Neural-network predictions for known or invented materials (not simulated directly).

ML-r2SCAN+rVV10 run on RuAl(111)/Cr2O3(0001) finished: shortest nearest-neighbor distance across the interface = 2.04 angstrom
ML-DFT-r2SCAN run on orthorhombic yttrium copper zinc boride (Y3Cu2Zn2B4) (Immm) finished: Drude plasma energy (maximum over directions) = 4.78 eV
ML-r2SCAN+rVV10 run on monoclinic Au1 I1 Po2 (P2_1/c) finished: bulk modulus B = 23 GPa
ML-r2SCAN+SOC run on monoclinic Ag2 Ba1 Se3 Si1 Te1 (P2_1) finished: spin-orbit-induced spin splitting in the valence band = 0.17 meV
ML-DFT-r2SCAN run on Sc3Ti15Nb10Ni2Pt3 (Fm-3m) finished: interband part of Im ε(ω) at a photon energy of 1.5 eV = 35.7
ML-r2SCAN shifted to the HSE06 gap run on tetragonal Ca1 P2 Si1 (I-42d) finished: ordinary index no at 589 nm (E ⊥ c) = 3.26
ML-r2SCAN+rVV10 run on Ca2CdBiAs (P21/m), at 300 K finished: specific-heat-weighted anharmonic phonon linewidth in percent of frequency = 3.57
ML-DFT-r2SCAN run on Na2Zn7Te3O5 (I41/amd) finished: elastic constant C11 = 105 GPa
ML-DFT-r2SCAN run on tetragonal Ge1 S1 Sc2 (P4/nmm) finished: reflectivity (450 nm) = 39.8 %
ML-DFT-r2SCAN run on YbPtGe2 (P-3m1) finished: interband part of Im ε(ω) at a photon energy of 1.25 eV = 22.4
ML-DD-r2SCANH run on cubic Na2 O6 P3 Se1 (Fm-3m) finished: smallest vertical gap relative to the band gap Eg, both from DD-r2SCANH = 0.021 eV
ML-DFT-r2SCAN run on Hf3Zn2RhGe3 (P-62m) finished: ε″(633 nm) = 19.8